These calculated values have been blurred a little, so none is exact

1. yttrium aluminium garnet (Y₃Al₅O₁₂) (Ia-3d), Hf hopping between interstitial positions, garnet, charge state +2: approximate r2SCAN 3D migration energy barrier Em 2.35 eV
2. aluminium oxide (Al₂O₃) (R-3c), Ge hopping between interstitial positions, corundum, charge state 0: approximate r2SCAN migration energy in the (0 0 1) plane 2.14 eV
3. dicopper oxide (Cu₂O) (Pn-3m), N hopping between interstitial positions, cuprite, charge state +1, unpaired electrons: 2: approximate r2SCAN 3D migration energy barrier Em 0.73 eV
4. cadmium(II) telluride (CdTe) (F-43m), Zn–vacancy pair moving on the Cd sublattice, zinc-blende, charge state -2: approximate HSE06 3D migration energy barrier Em 1.07 eV
5. tantalum(IV) carbide (TaC) (Fm-3m), B hopping between interstitial positions, rock-salt: approximate r2SCAN 3D migration energy barrier Em 1.57 eV
6. indium sesquioxide (In₂O₃) (Ia-3), Pd hopping between interstitial positions, bixbyite, charge state +2, unpaired electrons: 2: approximate r2SCAN (remark: The lowest form's or the saddle's largest moves, in the smaller cell and then in HSE06, add up to over 0.8 Å, so HSE06's value is less sure; If the spin changes on the way, to 0 unpaired electrons, the barrier in r2SCAN could be as low as 1.35 eV; If the spin changes on the way, to 0 unpaired electrons, the barrier in HSE06 could be as low as 1.25 eV) 3D migration energy barrier Em 1.44 eV
7. gallia (Ga₂O₃) (C2/m), F hopping between interstitial positions, β-phase, charge state -1: approximate r2SCAN Em along [0 1 0] 0.52 eV
8. zirconium oxide (ZrO₂) (P2₁/c), Ge hopping between interstitial positions, monoclinic, charge state 0: approximate r2SCAN migration energy in the (1 0 0) plane 2.77 eV